Wherever a method is named below, the value is a machine-learned estimate of what it would give, not a calculation or measurement. Some random noise has been added.

At the ML-HSE06 level, the pairing energy (isolated neutral defects minus neutral pair, positive if bound) for F substituting for As adjacent to one Cd atom in place of a host B atom in zinc-blende BAs is about 3.12 eV.
For Nb at a site normally held by Al immediately neighbouring the N_i defect in α-Al2O3, ML-HSE06 gives the binding energy (cost of moving the two defects far apart, all species neutral) as about 5.9 eV.
Within the ML-HSE06 approximation, the binding energy (cost of moving the two defects far apart, all species neutral) for the nearest-neighbour configuration of substitutional Sr on the Hf site and Ni substituting for Hf in hafnon, HfSiO4 takes the value about 0.28 eV.
The ML-HSE06 data give the defect-defect binding energy for monolayer WS2 containing one Se atom in place of a host S atom and the Ni adatom as nearest neighbours (remark: all defects neutral) as about 0.8 eV.
ML-HSE06 predicts the binding energy (separated minus paired, all defects neutral) for one Ca atom in place of a host Si atom adjacent to Br substituting for O in ZrSiO4 to be 6.9 eV.
Checked the ML-HSE06 complex binding energy (sum of the two neutral formation energies minus that of the neutral pair) for the nearest-neighbour configuration of Ni at a site normally held by Al and Pt at an interstitial site in LaAlO3 (R-3c) and got 1.3 eV.
Result for one Ti atom in an interstitial position immediately neighbouring substitutional Sn on the Y site in Y2O3, ML-HSE06 level, complex binding energy (sum of the two neutral formation energies minus that of the neutral pair): about 2.29 eV.
